monoclinic PbTi3O7(001) on orthorhombic GeS(100) was studied in ML-r2SCAN+rVV10 with HSE06 band edges, where its valence band discontinuity ΔEv (positive if higher in the film) equals -1.95 eV. Within ML-r2SCAN+rVV10 with HSE06 band edges, P41212 SiO2(001) on F-43m ScNiBi(110) is found to have a valence band discontinuity ΔEv (positive if higher in the film) of -4.85 eV. orthorhombic Ca2Si(100) on cubic GaAs(110) was studied in ML-r2SCAN+rVV10 with HSE06 band edges, where its valence band discontinuity ΔEv (positive if higher in the film) equals 0.35 eV. cubic CaS(100) on orthorhombic BaSiO3(001) was studied in ML-r2SCAN+rVV10 with HSE06 band edges, where its valence band discontinuity ΔEv (positive if higher in the film) equals 2.34 eV. Within ML-r2SCAN+rVV10 with HSE06 band edges, Pnma Mg2SiO4(010) on R3c BiFeO3(11-20) is found to have a valence band discontinuity ΔEv (positive if higher in the film) of -1.35 eV. Within ML-r2SCAN+rVV10 with HSE06 band edges, trigonal CuScS2(11-20) on cubic GaAs(110) is found to have a valence band discontinuity ΔEv (positive if higher in the film) of -0.50 eV. Within ML-r2SCAN+rVV10 with HSE06 band edges, rhombohedral CdCl2(0001) on cubic GeTe(111) is found to have a valence band discontinuity ΔEv (positive if higher in the film) of -4.48 eV. Within ML-r2SCAN+rVV10 with HSE06 band edges, tetragonal ZnGa2Se4(100) on orthorhombic ScAlN2(100) [wurtzite (11-20)] is found to have a valence band discontinuity ΔEv (positive if higher in the film) of -0.55 eV.